Compound & Symmetry & Theory & m*_DOS,h [m₀] \\
\hline
trigonal Na2ThAs2 & P-3m1, no. 164 & ML-r²SCAN & 4.1 \\
triclinic Mn(SbO4)F & P-1, no. 2 & ML-r2SCAN+U & 3.77 \\
triclinic SiH36C32N4O7 & P-1, no. 2 & ML-r2SCAN+rVV10 & 9.7 \\
monoclinic tetraphosphorus tetrasulfide (P4S4) & C2/c, no. 15 & ML-r2SCAN+rVV10 & 2.83 \\
Ba2CaZr3Te3O18 & P43212 & ML-r²SCAN & 7.9 \\
monoclinic Sr3Ca4Cd6PbSe14 & P2_1, no. 4 & ML-r2SCAN+rVV10 & 1.35 \\
triclinic CaHfNi2GeO6 & P1, no. 1 & ML-r2SCAN+U & 4.5 \\
monoclinic RbK2AgI4 & P2/m, no. 10 & ML-r2SCAN+rVV10 & 4.5 \\